Within ML-r2SCAN, Ba2Cu6BiPd10 (space group Cmc2_1, #36) is found to have a ΔEf of -0.3 eV/atom.

SrAl2Si2O8 (space group P-1, #2) was studied in ML-r2SCAN, where its ΔEf equals -3.3 eV/atom.

Ag3Si2Ge3P6 (space group I-43m, #217) was studied in ML-r2SCAN, where its ΔEf equals -0.1 eV/atom.

CsMn3O6 (space group C2/m, #12) was studied in ML-r2SCANh, where its ΔEf equals -2.0 eV/atom.